Machine-learning estimates, not calculations

When a TiAl(101)/NiAs(10-10) junction is calculated with ML-estimated r2SCAN+rVV10, the work of separation W_sep is 2.72 J/m^2.
When a Re(0001)/Os(0001) junction is calculated with ML-estimated r2SCAN+rVV10, the work of separation W_sep is 7.1 J/m^2.
When a PaAs(100)/PdTe(10-11) junction is calculated with ML-estimated r2SCAN+rVV10, the work of separation W_sep is 1.78 J/m^2.
We ran ML-estimated r2SCAN+rVV10 on a CuAu(110)/Pt2Ge3(001) junction and found that its work of separation W_sep is 2.32 J/m^2.
When a SrGd2O4(001)/CaO(100) junction is calculated with ML-estimated r2SCAN+rVV10, the work of separation W_sep is 1.04 J/m^2.
We ran ML-estimated r2SCAN+rVV10 on a cubic TaN(100)/Lu(0001) junction and found that its work of separation W_sep is 3.13 J/m^2.
We ran ML-estimated r2SCAN+rVV10 on the interface between Pb(001) and FeB-structured TiSi(110) (remark: this method has passed no lab check, and failed one on pairs that react) and found that its work of separation W_sep is 1.18 J/m^2.
When a Ni3Si(111)/ScRh3(111) junction is calculated with ML-estimated r2SCAN+rVV10, the work of separation W_sep is 4.1 J/m^2.
When P-3m1 Pd3P2S8(0001) on R-3m NaYS2(0001) is calculated with ML-estimated r2SCAN+rVV10, the work of separation W_sep is 0.26 J/m^2.
We ran ML-estimated r2SCAN+rVV10 on a NbPd3(001)/Fe(110) junction and found that its work of separation W_sep is 5.22 J/m^2.
When a Cu(111)/ThSe2(001) junction is calculated with ML-estimated r2SCAN+rVV10 (remark: this method failed a lab check: work of separation), the work of separation W_sep is 1.56 J/m^2.
When a Pt(100)/Bi2TeO6(010) junction is calculated with ML-estimated r2SCAN+rVV10 (remark: this method failed a lab check: work of separation), the work of separation W_sep is 1.78 J/m^2.